Machine-learning estimates, not calculations

At the ML-HSE06 level, N substituting O and migrating via a O vacancy carrying total charge +3 in monoclinic HfO2 shows a diffusion barrier of 2.04 eV.

According to surrogate HSE06, the Y_Al substitutional defect directly beside Sn substituting for Al in wurtzite AlN has a fixed-charge binding energy (q = +1) of -0.02 eV.

At the ML-HSE06 level, the Hf_Al-Cu_i complex in α-Al2O3 (remark: shallow levels aren't counted) shows a position of the +1/0 level above the VBM of 6.1 eV.

At the ML-predicted HSE06 level, Mn on Hf's site next to Zn on Hf's site in HfZrO4 (Pc) (an ordered alloy) shows a binding energy in the neutral charge state of 0.7 eV.

At the ML-predicted r2SCAN level, Co_int [+3] in zinc-blende AlAs shows a rate-limiting migration barrier of 1.18 eV.

According to ML-estimated HSE06, the C_i-Fe_i complex in GaSb-I (remark: shallow levels aren't counted) has a (+1/0) level measured from the valence band maximum of 0.24 eV.

At the ML-predicted HSE06 level, the Cd_Zn substitutional defect and Ag on the In sublattice on neighbouring sites in InGaZnO4 (P2/m) (an ordered alloy) shows a binding energy of the +2 complex of -0.08 eV.

At the ML-estimated HSE06 level, the P_Se-Sn_W pair in 2H-WSe2 (remark: shallow levels aren't counted) shows a ε(-2/-3) above the valence band maximum of 1.27 eV.

At the ML-predicted HSE06 level, the first-neighbour pair formed by the C_O substitutional defect and an empty Ge lattice site in rutile GeO2 (P42/mnm) shows a reaction energy gain for C_O(0) + v_Ge(-2) → C_O–v_Ge(-2) of 4.15 eV.

According to ML-predicted HSE06, the Fe_Zr-Y_Zr pair in monoclinic ZrO2 has a binding energy for all-neutral constituents of 0.86 eV.

According to ML-HSE06, Sn on C moving with a neighbouring V_C carrying total charge +1 in SiC (3C) has a migration barrier of 7.33 eV.

According to estimated HSE06, Ni_i in the 0 charge state in SiGe (F-43m) (ordered zinc-blende) has a rate-limiting migration barrier of 0.5 eV.